Surrogate-model predictions

{"compound": "ZrSiO4", "space_group": "I41/amd", "system": "Al on Si's site next to Se on O's site", "method": "ML-DFT-HSE06", "binding energy (positive if they attract) (Al_Si(+1) + Se_O(+3) → Al_Si–Se_O(+4)) [eV]": 2.68}
{"compound": "gallium monoarsenide", "system": "complex of Te substituting for As and the Na interstitial", "method": "estimated DFT-HSE06", "binding energy (positive if they attract) (between neutral defects) [eV]": -0.14}